# A fitted model's guesses for materials that may not exist (not first-principles results)

* Mn3Zn (space group P-4m2): ML-r2SCAN meta-GGA ΔH$_f$ -0.03 eV atom⁻¹